Machine-learning estimates, not calculations

formula & functional & remark & result \\
\hline
P6$_4$22 TaSi$_2$(10-10)/Pm-3m NiAl(110) stack & ML-r²SCAN+rVV10 & - & separation work 2.9 J m-2 \\
P4/mcc NbTe$_4$(100)/Ibam Ti$_6$Ge$_5$(011) stack & ML-r²SCAN+rVV10 & - & separation work 1.9 J m-2 \\
P6$_3$/mmc ScTe(10-11)/Pm-3m RuAl(100) stack & ML-r²SCAN+rVV10 & - & separation work 4.5 J m-2 \\
Im-3m Nb(111)/P6/mmm ThNi$_2$(10-10) stack & ML-r²SCAN+rVV10 & - & separation work 5 J m-2 \\
I4/mmm Th$_2$N$_2$Te(102)/P6$_3$/mmc SrCuAs(0001) stack & ML-r²SCAN+rVV10 & - & separation work 1.2 J m-2 \\
I-4 ZnIn$_2$Se$_4$(100)/Fd-3m ZnAl$_2$O$_4$(100) stack & ML-r²SCAN+rVV10 & - & separation work 1.3 J m-2 \\
Fm-3m Pt(111)/Fm-3m LiCl(100) stack & ML-r²SCAN+rVV10 & this method failed a lab check: work of separation & separation work 0.6 J m-2 \\
Pnma PtGe(001)/Fm-3m Co(100) stack & ML-r²SCAN+rVV10 & - & separation work 3 J m-2 \\
C2/c Ta$_2$O$_5$(100)/Pmmn CrSBr(001) stack & ML-r²SCAN+rVV10 & - & separation work 0.3 J m-2 \\
C2/m Ga$_2$O$_3$(100)/I4/mcm KN$_3$(001) stack & ML-r²SCAN+rVV10 & - & separation work 0.4 J m-2 \\
Pm-3m RuAl(100)/Fd-3m LaRu$_2$(100) stack & ML-r²SCAN+rVV10 & - & separation work 4.9 J m-2 \\
Pnnm PtGe2(110) on Fm-3m ScB12(110) & ML-r²SCAN+rVV10 & - & separation work 2.6 J m-2 \\
Cmcm ScSi(010) on Im-3m Na(100) & ML-r²SCAN+rVV10 & - & separation work 0.7 J m-2 \\
Fm-3m Ca(110)/I-42d MgGeP$_2$(110) stack & ML-r²SCAN+rVV10 & this method failed a lab check: work of separation & separation work 2.2 J m-2 \\
Fm-3m Ni(111) on Fd-3m Bi2Ru2O7(111) & ML-r²SCAN+rVV10 & - & separation work 2.3 J m-2 \\
Immm Ti$_3$B$_4$(001)/P2/c ScNbO$_4$(010) stack & ML-r²SCAN+rVV10 & this method failed a lab check: work of separation & separation work 1.9 J m-2 \\
Pm-3m NdCd(111)/P6$_3$/mmc Cd(0001) stack & ML-r²SCAN+rVV10 & - & separation work 1.6 J m-2 \\
I4$_1$md TaAs(001)/P4$_2$/mnm MgF$_2$(110) stack & ML-r²SCAN+rVV10 & this method failed a lab check: work of separation & separation work 0.8 J m-2 \\
P21212 Pd7Se4(110) on Fm-3m Ni(100) & ML-r²SCAN+rVV10 & - & separation work 3.1 J m-2 \\
Pm-3m Sc$_3$InN(110)/I-42d CuAlS$_2$(110) stack & ML-r²SCAN+rVV10 & this method failed a lab check: work of separation & separation work 1.9 J m-2 \\
Cmcm BaPd(111) on Pm-3m HfRu(110) & ML-r²SCAN+rVV10 & - & separation work 2.2 J m-2 \\
Pm-3m YPd3(111) on Fm-3m Al(111) & ML-r²SCAN+rVV10 & - & separation work 3.4 J m-2 \\
Fm-3m Ni(111)/F-43m InP(100) stack & ML-r²SCAN+rVV10 & this method failed a lab check: work of separation & separation work 2.6 J m-2 \\
Im-3m Na(110) on R-3m B(11-20) & ML-r²SCAN+rVV10 & this method failed a lab check: work of separation & separation work 1.5 J m-2 \\
Si-terminated A15-structured Mo$_3$Si(110)–Co(0001) interface & ML-r²SCAN+rVV10 & this method has passed no lab check, and failed one on pairs that react & ideal work of separation (W$_{sep}$) 3.9 J m-2 \\
P2$_1$/m Ir$_4$Si$_5$(001)/Pnma TlF$_3$(010) stack & ML-r²SCAN+rVV10 & this method failed a lab check: work of separation & separation work 3.5 J m-2 \\
Pm-3m LiTl(100) on Pm-3m LaSn3(111) & ML-r²SCAN+rVV10 & - & separation work 1.2 J m-2 \\
P4/nmm ZrSiS(001) on R-3 BaSnF6(10-10) & ML-r²SCAN+rVV10 & this method failed a lab check: work of separation & separation work 0.6 J m-2 \\
P6$_3$/mmc Pt$_2$B(0001)/P6$_3$/mmc Mo$_2$GaC(0001) stack & ML-r²SCAN+rVV10 & - & separation work 5.5 J m-2 \\
R-3m B$_6$P(10-11)/Pbcm TlF(100) stack & ML-r²SCAN+rVV10 & - & separation work 0.6 J m-2 \\
P4/mmm TiAl(110)/Fm-3m Ir$_2$P(111) stack & ML-r²SCAN+rVV10 & - & separation work 4.2 J m-2 \\
P42/mnm MnF2(110) on P63/m Si3N4(10-10) & ML-r²SCAN+rVV10 & - & separation work 1.5 J m-2 \\